1L-WSi2N4 supported on Ni (110)
functional: ML-r2SCAN+rVV10
unrelaxed work of separation W_sep: 0.76 J m⁻²

1L-MoSSe (S side down) supported on ZrC (100)
functional: ML-r2SCAN+rVV10
unrelaxed work of separation W_sep: 0.64 J m⁻²

1L-SnS supported on RuO2 (110)
functional: ML-r2SCAN+rVV10
unrelaxed work of separation W_sep: 1.90 J m⁻²

1L-WSi2N4 supported on Rh (110)
functional: ML-r2SCAN+rVV10
unrelaxed work of separation W_sep: 0.83 J m⁻²

monolayer α-In2Se3 (tetrahedral In down) on NiTe2
functional: ML-r2SCAN+rVV10
unrelaxed work of separation W_sep: 0.27 J m⁻²

1L-PbI2 supported on ZrSiS
functional: ML-r2SCAN+rVV10
unrelaxed work of separation W_sep: 0.23 J m⁻²

1L-HfS2 supported on Sn (101)
functional: ML-r2SCAN+rVV10
unrelaxed work of separation W_sep: 0.39 J m⁻²

monolayer TiS3 on Ni(100)
functional: ML-r2SCAN+rVV10
unrelaxed work of separation W_sep: 3.44 J m⁻²

1L-α-In2Se3 (octahedral In down) supported on Zn (10-10)
functional: ML-r2SCAN+rVV10
unrelaxed work of separation W_sep: 0.52 J m⁻²

1L-WSe2 supported on HfSiS
functional: ML-r2SCAN+rVV10
unrelaxed work of separation W_sep: 0.30 J m⁻²

1L-InSe supported on Pd (111)
functional: ML-r2SCAN+rVV10
unrelaxed work of separation W_sep: 1.16 J m⁻²

1L-PtTe2 supported on As (0001)
functional: ML-r2SCAN+rVV10
unrelaxed work of separation W_sep: 0.30 J m⁻²